Surrogate-model predictions (not first-principles results).

When the (110) surface plane of AlAgSeS (Cc) is calculated with ML-r²SCAN, the ionization potential is 6.0 eV.
We ran ML-r2SCAN+D4 on Mo2Si3As3S4 (P-6) (temperature: 300) and found that its mean lattice thermal conductivity with one isotope of each element at 300 K by the Boltzmann equation in r2SCAN is 58 W/(m K).
When the (101) surface of ZrNbSi2 (I4/mmm) is calculated with ML-r²SCAN, the work function is 3.9 eV.
We ran ML-r2SCAN+rVV10 with HSE06 band edges on the 1L-SnO/Ta(111) interface (remark: this method failed a lab check) and found that its electron barrier is 1.8 eV.
We ran ML-r²SCAN on Ru6SnAg2Pa4U2 (Cm) and found that its energy of formation is -0.4 eV per atom.
We ran ML-r²SCAN on a-SrSiON (31.2 at.% Sr, 14.7 at.% Si, 41.1 at.% O and 13 at.% N) (remark: a learned potential made the glass) and found that its predicted gap with tail states is 2.4 eV.
We ran ML-r2SCAN+rVV10 on the (112) surface of V2MoRh3 (P4/mmm) and found that its work function is 4.4 eV.
When GaAsF6 (R-3) is calculated with ML-r²SCAN, the static permittivity is 15.
When Pm-3m HoHg(110) on Fm-3m GeTe(111) is calculated with ML-r2SCAN+rVV10 with HSE06 band edges (remark: this method failed a lab check; 4f levels left out), the electron barrier is 0.2 eV.
When monolayer Bi2Se3 on VN(100) is calculated with ML-r2SCAN+rVV10, the unrelaxed work of separation is 0.6 J/m².
We ran ML-r²SCAN on a-P–S (4 at.% P and 96 at.% S) (remark: a learned potential made the glass) and found that its static dielectric constant is 4.7.
When CrMgBi2O6 (P-1) is calculated with ML-r2SCAN+U, the energy of formation is -1.9 eV per atom.